* hexagonal CdSe (10-10)/hexagonal InGaO3 (0001) interface: ML-r2SCAN+rVV10 with HSE06 band edges Ev(film) - Ev(substrate) 2.11 eV
* chalcopyrite-type CuPN2 (100)/hexagonal Nb2AlC (0001) stack: ML-r2SCAN+rVV10 (remark: this method failed a lab check) ideal work of separation 4.44 J/m^2
* AuEuP (P63/mmc): ML-DFT-r2SCAN ωp 1.81 eV
* TaRb3O4(010) slab (Pnma), from the bulk band edges: ML-DFT-HSE06 E_vac − E_VBM 5.03 eV
* CdCa2TeO6 (P21/c): ML-r2SCAN+rVV10 bulk modulus B 140 GPa
* Sn solute in Ag at 750 K: ML-DFT-r2SCAN Gibbs energy of GB segregation -0.13 eV
* face-centered cubic Ag, dilute solid solution of rhodium: ML-DFT-r2SCAN ΔH_sol (elemental solute reference) 0.75 eV
* Pt3Sn/AlGaAs2 (110) Schottky contact: ML-DFT-r2SCAN interface energy per unit area 0.06 J/m^2